Surrogate-model predictions

ML-estimated HSE06 run on 3C-SiC, complex of a B_C substitution and a Zr atom occupying a Si site (remark: shallow levels aren't counted) finished: +1/0 level below the conduction band minimum = 1.94 eV
estimated HSE06 run on HfZrO4 (space group Pc), F in place of one O atom paired with Si on the Zr site, an ordered alloy (remark: shallow levels aren't counted) finished: E_C − ε(+1/-1) = 0.64 eV
ML-predicted HSE06 run on wurtzite GaN, single Be interstitial and N at an interstitial site on neighbouring sites (remark: shallow levels aren't counted) finished: transition level below conduction band (+3/+2) = 3.06 eV
ML-predicted HSE06 run on monoclinic ZrO2 (space group P21/c), nearest-neighbor pair of a Li interstitial and Nb substituting for Zr (remark: shallow levels aren't counted) finished: transition level below conduction band (+1/0) = 1.09 eV